Formula  Space group  System  Functional  Remark  Result
orthorhombic molybdenum chromium aluminum boride (MoCrAlB2)  #63  -  ML-r²SCAN  -  estimated bandgap energy 0.00 eV
Ag2CdSiS4  Pmn21  Cd on Ag's site  ML-r2SCAN with HSE06 band edges  further charges may be stable  (1+/0) charge transition level above the VBM 2.17 eV
interface of ZnSTe (93.75% Te) with In0.25Al0.75As0.5625Sb0.4375, strained to GaSb (001)  -  -  ML-HSE06 + SOC  this method failed a lab check  Ec(In0.25Al0.75As0.5625Sb0.4375) - Ec(ZnS0.0625Te0.9375) -0.28 eV
monoclinic rubidium lithium hafnium selenide (RbLiHfSe3)  #11  -  ML-r2SCAN+rVV10  -  hole effective mass mh* 0.87 m0
monoclinic InGdTeO6  #12  at 300 K  ML-r²SCAN  -  κL (isotopically pure) 6.6 W m⁻¹ K⁻¹
monoclinic chromium silicide (Cr5Si)  #12  (131) facet  ML-r²SCAN  -  work function φ 4.62 eV
hexagonal sodium tin antimonide (NaSnSb)  #186  -  ML-r2SCAN+rVV10  -  plasma energy 0.89 eV
tetragonal lanthanum tungsten ruthenium silicide (La2WRuSi2)  #115  -  ML-r²SCAN  -  estimated bandgap energy 0.00 eV